Surrogate-model predictions

| formula | space group | case | theory | remark | result |
|---|---|---|---|---|---|
| C | Fd-3m | Sn on C's site next to interstitial O | surrogate HSE | - | binding energy (positive if they attract) (Sn_C(0) + O_i(0) + h⁺ → Sn_C–O_i(+1)) 1.04 eV |
| diamond-cubic elemental silicon | #227 | interstitial vanadium diffusion, -1 charge state | ML-estimated r²SCAN | - | migration barrier 1.35 eV |
| Al2O3 | C2/m | Au migration by the interstitial mechanism, θ-phase, charge +3 | ML-estimated r²SCAN | - | migration barrier 1.28 eV |
| hafnium(IV) silicate | #141 | complex of O-site N and Hf-site Be | estimated HSE | - | binding energy (positive if they attract) (Be_Hf(-2) + N_O(-1) → Be_Hf–N_O(-3)) -0.85 eV |
| calcium difluoride | #225 | complex of interstitial Mn and a Ca vacancy | ML-estimated HSE | shallow levels aren't counted | transition level above valence band (+1/0) 3.36 eV |
| rutile germanium(IV) oxide | #136 | complex of interstitial K and interstitial Cu | ML-predicted HSE | shallow levels aren't counted | transition level above valence band (+3/+2) 1.4 eV |
| zinc blende gallium monoarsenide | - | complex of an As interstitial and Ga-site Li | estimated HSE | shallow levels aren't counted | transition level above valence band (+1/0) 0.36 eV |
| diamond-cubic Ge | Fd-3m | Co on Ge's site next to In on Ge's site | ML-predicted HSE | - | binding energy (positive if they attract) (Co_Ge(0) + In_Ge(-1) → Co_Ge–In_Ge(-1)) 0.2 eV |
| rhombohedral lanthanum aluminium oxide | #167 | interstitial Ge (Geᵢ) diffusion, neutral | surrogate HSE | - | migration barrier 1 eV |
| α-quartz SiO2 | P3221 | Zn on Si's site next to interstitial K | ML-estimated HSE | - | binding energy (positive if they attract) (Zn_Si(0) + K_i(+1) → Zn_Si–K_i(+1)) 1.08 eV |
| monoclinic hafnium(IV) oxide | #14 | complex of interstitial Ni and a Hf-on-O antisite | estimated HSE | shallow levels aren't counted | transition level above valence band (+6/+4) 2.04 eV |
| tetragonal SrTiO3 | I4/mcm | Sc on Ti's site next to Sn on Sr's site | ML-HSE | - | binding energy (positive if they attract) (Sc_Ti(-1) + Sn_Sr(+2) → Sc_Ti–Sn_Sr(+1)) 0.1 eV |
| wurtzite gallium mononitride | #186 | complex of interstitial H and Ga-site Nb | ML-estimated HSE | shallow levels aren't counted | transition level above valence band (+1/0) 2.57 eV |
| B1 magnesium monoxide | - | complex of interstitial H and O-site Te | estimated HSE | shallow levels aren't counted | transition level below conduction band (+1/-1) 1.57 eV |
| 3C-carborundum | #216 | interstitial Lu (Luᵢ) diffusion, +3 charge state | estimated r²SCAN | - | migration barrier 2.76 eV |
| molybdenite (moly disulfide) | #194 | complex of Mo-site Hf and Mo-site B | surrogate HSE | - | binding energy (positive if they attract) (B_Mo(0) + Hf_Mo(0) → B_Mo–Hf_Mo(0)) 0.82 eV |